Properties predicted by machine learning for real and hypothetical materials.

Compound	Symmetry	Functional	Imaginary dielectric function ε<sub>2</sub> (interband only) at 1.5 eV
InAlSb	Fddd	ML-r²SCAN	47